# Approximate values from a learned model for possibly hypothetical materials (not first-principles results)

[ML-r2SCAN+rVV10 with HSE06 band edges] ZnGa2O4(001) with a Ti(0001) overlayer: n-type barrier height = 0.25 eV
[ML-DFT-r2SCAN] largely disordered HfPt/ZrO2, with 4.5 O/nm² at the interface (remark: a learned potential made the glass; this method failed a lab check): effective gate work function φm,eff = 3.66 eV
[ML-DFT-r2SCAN] rhombohedral Hf2Ga4S5O5 (R32): E_form = -1.95 eV atom⁻¹
[ML-DFT-HSE06] arsenic-antimony-tellurium-selenium glass (5 at.% As, 18 at.% Sb, 12 at.% Te and 65 at.% Se) (remark: a learned potential made the glass): estimated band gap excluding tail states = 1.48 eV
[ML-DFT-r2SCAN] Sr2Y9Ag21Te21Se5 (P-1): static dielectric constant = 18.2
[ML-DFT-r2SCAN] Rh in Ti at 450 K: grain boundary segregation free energy = -0.51 eV
[ML-r2SCAN+rVV10 with HSE06 band edges] NaCl(110) with a Sn(100) overlayer: n-type barrier height = 2.96 eV
[ML-DFT-r2SCAN] zirconium-nickel-silicon glass (57 at.% Zr, 7 at.% Ni and 36 at.% Si) (remark: a learned potential made the glass): density ρ = 5.85 g cm⁻³